A fitted model's guesses for materials that may not exist (not calculations)

ML-DFT-r2SCAN run on Pa6UMg3Ba11O32 [P21, #4], Mg and Pa on each other's sites, charge: 0 finished: close anti-site pair energy = 1.06 eV
ML-DFT-r2SCAN run on ScTaNbO6 [P42nm], (110) surface finished: E_surf = 0.88 J/m2
ML-DFT-HSE06 run on Nb2LaBaSe3N3 [P1, #1] finished: static k value = 27.5
ML-r²SCAN+U run on AcFeSi2O7 [P3221] finished: ΔEf = -3.03 eV/atom
ML-DFT-r2SCAN run on SnIn2HgP4 [I-4, #82] finished: rigidity modulus = 32.6 GPa
ML-DFT-r2SCAN run on Pt2Ga3 on CdSe(10-10) finished: specific interface energy γi = 0.71 J/m2
ML-HSE06 + spin-orbit coupling run on In0.3125Ga0.6875As0.6875P0.3125/Al0.25Ga0.75As0.5625Sb0.4375 on GaAs(110) (remark: this method failed a lab check) finished: CBM of the second layer relative to the first layer = 0.23 eV
ML-r²SCAN+rVV10 run on AlRhVHf [F-43m, #216], temperature: 300 finished: average lattice thermal conductivity κL at 300 K without isotope scattering (Boltzmann transport equation, r2SCAN) = 13.2 W/mK
ML-r²SCAN+rVV10 run on CuNdBr4 (121) [I41/a, #88] finished: E_surf = 0.31 J/m2
ML-r²SCAN with HSE06 band edges run on ZrIr3 on β-Ga2O3(010) (remark: this method failed a lab check) finished: n-type Schottky barrier height = 0.41 eV
ML-r²SCAN+rVV10 with HSE06 band edges run on CdAg2SiSe4 [P4/n, #85], vacant Si site (Va_Si), growth conditions giving the lowest defect formation energy (remark: further charges may be stable) finished: energy of defect formation with the Fermi level at the gap centre = 1.88 eV
ML-DFT-r2SCAN run on PtY (101) [Cmcm, #63] finished: E_surf = 1.21 J/m2